Ni₁₃Mg₃ in No. 15 by ML-r²SCAN -> bulk modulus B0 164 GPa
MgTi₃N₄ in No. 65 by ML-r²SCAN -> bulk modulus B0 262 GPa
TeGeS₂ in No. 187 by ML-r²SCAN+rVV10 -> bulk modulus B0 36.1 GPa
Al3TaSb4 in P3m1 by ML-r²SCAN -> bulk modulus B0 62 GPa
La₂₄InCo₁₀Sn in No. 83 by ML-r²SCAN -> bulk modulus B0 38.0 GPa
AgCu(BrO3)3 in Ama2 by ML-r²SCAN -> bulk modulus B0 29.3 GPa
Ca₃CoScO₆ in No. 15 by ML-r²SCAN+U -> bulk modulus B0 135 GPa
Ag₂AlBS₄ in No. 82 by ML-r²SCAN -> bulk modulus B0 83 GPa
RbMnHP₃O₁₀ in No. 5 by ML-r²SCAN+U -> bulk modulus B0 46.3 GPa
Al₂MoMn₃ in No. 166 by ML-r²SCAN -> bulk modulus B0 111 GPa
CaGd₄OP₄ in No. 87 by ML-r²SCAN -> bulk modulus B0 83 GPa
AuInSe₂ in No. 121 by ML-r²SCAN+rVV10 -> bulk modulus B0 24.4 GPa
BaH₂SiP₄O₁₄ in No. 2 by ML-r²SCAN+U -> bulk modulus B0 54 GPa
Ba₂CaTi₂O₉ in No. 166 by ML-r²SCAN -> bulk modulus B0 110 GPa
K₂Tl₂SnSe₄ in No. 216 by ML-r²SCAN -> bulk modulus B0 18.8 GPa
Na₃Pd₂AuSe₄ in No. 8 by ML-r²SCAN -> bulk modulus B0 32.2 GPa
GeGaF₆ in No. 225 by ML-r²SCAN -> bulk modulus B0 106 GPa
Ag₆AuGa in No. 123 by ML-r²SCAN -> bulk modulus B0 107 GPa
Ca₃Pd₂PtO₉ in No. 4 by ML-r²SCAN -> bulk modulus B0 148 GPa
La3Mn2Zn2Sn8Pb2 in Cc by ML-r²SCAN -> bulk modulus B0 54 GPa
IrTaCl₆ in No. 162 by ML-r²SCAN+D4 -> bulk modulus B0 15.2 GPa
KLaSn₃Se₅ in No. 160 by ML-r²SCAN -> bulk modulus B0 36.4 GPa
Y3Zn6Si2 in R-3m by ML-r²SCAN -> bulk modulus B0 86 GPa
Li₂CoCrO₄ in No. 10 by ML-r²SCAN+U -> bulk modulus B0 148 GPa